Output of a DFT surrogate for known or invented materials (not calculations)

Compound & Space group & Functional & Energy separation between the two highest valence bands [eV] \\
\hline
SbH$_{21}$C$_{15}$S$_{7}$N$_{3}$F & Pc, No. 7 & ML-r²SCAN+rVV10 & 0.007 \\